These calculated values have been blurred a little, so none is exact

crystal	space group	system	functional	remark	result
m-HfO$_2$	-	silicon substituting for hafnium adjacent to fluorine substituting for oxygen	approximate HSE06	some electrons of Si_Hf(-2) may be the host's own	binding energy E$_b$ (F$_{\mathrm{O}}^{1+}$ + Si$_{\mathrm{Hf}}^{2-}$ -> (F$_{\mathrm{O}}$-Si$_{\mathrm{Hf}}$)$^{1-}$, positive = bound) 0.83 eV
h-BN	-	carbon substituting for nitrogen adjacent to carbon substituting for nitrogen	approximate HSE06	-	binding energy E$_b$ (C$_{\mathrm{N}}^{0}$ + C$_{\mathrm{N}}^{1+}$ -> (C$_{\mathrm{N}}$-C$_{\mathrm{N}}$)$^{1+}$, positive = bound) 0.21 eV
3C-CSi	F$\bar{4}$3m	carbon on the silicon site adjacent to carbon on the silicon site	approximate HSE06	-	binding energy E$_b$ (C$_{\mathrm{Si}}^{0}$ + C$_{\mathrm{Si}}^{0}$ + 2 h⁺ -> (C$_{\mathrm{Si}}$-C$_{\mathrm{Si}}$)$^{2+}$, positive = bound) 0.5 eV
ordered Hf$_{0.5}$Zr$_{0.5}$O$_2$	Pc	yttrium substituting for zirconium adjacent to yttrium substituting for hafnium, ordered alloy phase	approximate HSE06	the host may rearrange around Y_Hf–Y_Zr(+2); the host may rearrange around Y_Hf(+1); the host may rearrange around Y_Zr(+1)	binding energy E$_b$ (Y$_{\mathrm{Hf}}^{1+}$ + Y$_{\mathrm{Zr}}^{1+}$ -> (Y$_{\mathrm{Hf}}$-Y$_{\mathrm{Zr}}$)$^{2+}$, positive = bound) 0.99 eV